Surrogate-model predictions for real and hypothetical materials

ML-r2SCAN predicts that Ca2PdO4 (space group Cmmm) has a cV(298 K) of 0.537 J g⁻¹ K⁻¹.